Surrogate-model predictions for real and hypothetical materials (not simulated directly).

With ML-r2SCAN with hybrid band edges, we obtain for the Ir0.6Hf0.4O1.22N0.52/4H-SiC insulator-semiconductor interface (remark: a learned potential made the glass; this method failed a lab check) a conduction-band offset ΔEc (Ir0.6Hf0.4O1.22N0.52 relative to 4H-SiC) of -0.18 eV.